# Properties predicted by machine learning for known or invented materials

With ML-r²SCAN+rVV10, we obtain for amorphous Y65Ge28Ta7 oxide (remark: a learned potential made the glass) a per-atom formation energy of -3.22 eV atom⁻¹.

With ML-r²SCAN+rVV10, we obtain for K2Na2TeS (P4mm) a hole effective mass of 1.66 m_0.